{"compound": "MgTe2 (magnesium ditelluride)", "space_group": "Pa-3, cubic", "system": "N_Te, in the growth that favours it most", "method": "ML-r2SCAN with HSE06 band edges", "remark": "further charges may be stable", "energy of defect formation with the Fermi level at the gap centre [eV]": 3.02}